Output of a DFT surrogate for materials that may not exist:

[ML-r2SCAN] Ru3As [I-4], (110) slab: meta-GGA (r2SCAN) adsorption energy for *C = 2.1 eV